* ScZr3N5 (space group P6_3/mmc, hexagonal): ML-r2SCAN bulk modulus 204 GPa
* MgAsSeSO (space group P2, monoclinic): ML-r²SCAN and r²SCAN+rVV10 static permittivity 8.1